Within an ML model of a dielectric-dependent hybrid + spin-orbit coupling, the β-(Al$_{x}$Ga$_{1-x}$)$_{2}$O$_{3}$ (x = 0.25)–β-Al$_{x}$In$_{1-x}$GaO$_{3}$ (x = 0.75) heterointerface, strained to β-Al$_{0.5}$Ga$_{1.5}$O$_{3}$ (010) (remark: this method failed a lab check) is found to have an E$_{c}$(β-Al$_{0.75}$In$_{0.25}$GaO$_{3}$) - E$_{c}$(β-Al$_{0.5}$Ga$_{1.5}$O$_{3}$) of 0.00 eV.

Within ML-r2SCAN+rVV10, a bilayer of YVS$_{4}$ (remark: this method failed a lab check) is found to have a work of adhesion of 0.253 J/m^2.

Ga$_{15}$Y$_{8}$Sb (P3m1) was studied in ML-DFT (r2SCAN), where its predicted VBM–CBM gap equals 0.00 eV.

V$_{2}$SiO$_{6}$ (P1) was studied in ML-r2SCAN+U, where its m$_{h}$* equals 6.8 m_e.